Output of a DFT surrogate for known or invented materials (not calculations).

At the ML-r2SCAN level, Ta2Zn8Rh3Au3 (No. 59) shows a plasma frequency of 3.37 eV.

According to ML-r2SCAN, HfSnS2O8 (No. 2) (at 300 K) has an isotopically pure lattice thermal conductivity of 1.05 W/(m K).

At the ML model of a dielectric-dependent hybrid with spin–orbit coupling level, the β-(AlxGa1−x)2O3 (x = 0.375)/β-(AlxGa1−x)2O3 (x = 0.625) heterojunction, (010) orientation, at the in-plane lattice constant of β-In0.25Ga1.75O3 (remark: this method failed a lab check) shows a hole barrier from the first layer into the second of 0.10 eV.

According to ML-r2SCAN, Mg3Pt2Se5(SeH)4 (P31m) has a formation energy of -0.64 eV per atom.

At the ML-r2SCAN level, Sn3Sc in contact with a-Al2O3 (remark: a learned potential made the glass; this method failed a lab check) shows an effective work function of 3.86 eV.

At the ML-r2SCAN level, RbLaTa2O7 (No. 123) shows a formation energy of -3.23 eV per atom.

At the ML-r²SCAN+rVV10 level, glassy In0.63W0.3Hf0.07O1.985 (remark: a learned potential made the glass) shows a density of 7.01 g/cm³.

According to ML-r2SCAN, Au4Cd9 (No. 139) has a plasma frequency of 6.78 eV.

According to ML-r²SCAN+rVV10, Si12H16O3Se (No. 2) has a formation energy of -0.31 eV per atom.

At the ML-r²SCAN+rVV10 with HSE06 band edges level, the ferroelectric orthorhombic ZrO2 (110)/tetragonal BiOF (001) heterojunction shows a valence offset (film less substrate) of 0.53 eV.

At the ML-r2SCAN level, Cr2RhC (No. 160) shows an estimated band gap of 0.00 eV.

At the ML-r2SCAN level, the (20-1) face of Mg5MnS6 (No. 12) shows a surface energy of 0.56 J/m².

According to ML-HSE06 with spin–orbit coupling, the AlxGa1−xSb (x = 0.5)/Hg0.375Zn0.125Cd0.5Se0.5625Te0.4375 heterojunction, (001) orientation, at the in-plane lattice constant of GaSb (remark: this method failed a lab check) has an electron barrier from the first layer into the second of -1.14 eV.

According to ML-r2SCAN, a dilute Ba impurity in A15 Nb has a heat of solution from its element of 4.03 eV.

According to ML-r²SCAN+rVV10 with HSE06 band edges, R-3m KLaS2(10-14) on Fd-3m Ge(100) has a valence offset (film less substrate) of -2.58 eV.

According to ML-r2SCAN, HfTiNb2Zn2Pd2 (No. 99) has a formation energy of -0.34 eV per atom.

According to ML-r²SCAN+rVV10, Ra2Sr3Ta2Te2Se8 (No. 2) has a hole mass of 0.93 m_e.

At the ML-r2SCAN level, the (10-10) face of HfZn2 (No. 194) shows an adsorption energy of H by r2SCAN of -1.00 eV.

According to ML-r²SCAN+U, ZnMn2PbO6 (R3) (remark: without LO-TO splitting) has a highest zone-center phonon frequency of 582 cm⁻¹.

According to an ML model of a dielectric-dependent hybrid with spin–orbit coupling, the β-AlxIn1−xGaO3 (x = 0.5)/β-(InxGa1−x)2O3 (x = 0.125) heterojunction, (−201) orientation, at the in-plane lattice constant of β-Ga2O3 (remark: this method failed a lab check) has an electron barrier from the first layer into the second of -0.14 eV.

According to ML-r²SCAN+U, Ca2ZnWO6 (Pnnm) has a formation energy of -2.70 eV per atom.

According to an ML model of a dielectric-dependent hybrid with spin–orbit coupling, the YxBi1−xScO3 (x = 0.5)/LaAlxIn1−xO3 (x = 0.5) heterojunction, (001) orientation, at the in-plane lattice constant of SrTiO3 (remark: this method failed a lab check) has a hole barrier from the first layer into the second of 1.18 eV.

According to ML-r²SCAN+U+rVV10, Rb3K3MnCl8 (No. 166) has a hole mass of 15.2 m_e.

According to ML-r²SCAN+rVV10, RuAl(110) on GeO2(101) (rutile structure) (remark: this method failed a lab check) has a work of separation of 2.19 J/m².

At the ML-r2SCAN level, BiV3O9 (No. 11) shows a bulk modulus of 52 GPa.

At the ML-DD-RSH-CAM level, the N_In defect in InBN2 (No. 33) (remark: further charges may be stable) shows a transition level above valence band (0/-1) of 2.26 eV.

At the ML-PBEsol level, Hf3Ti3GeSi2 (P-62m) shows an estimated band gap of 0.00 eV.

At the ML-r²SCAN+rVV10 level, the (0001) face of In (No. 164) shows a work function of 3.97 eV.

According to ML-PBEsol, Pd3Cu4Ag (I4/mmm) has a formation energy of -0.08 eV per atom.

At the ML-RPBE level, the (110) face of Fe8Ag (No. 139) shows an adsorption energy of N by RPBE of -1.02 eV.

At the ML model of a learned potential level, glassy Ge0.11Te0.3Se0.59 shows a density of 4.64 g/cm³.

According to ML-r2SCAN, NaTa7Nb2C9 (No. 1) has a shear modulus of 173 GPa.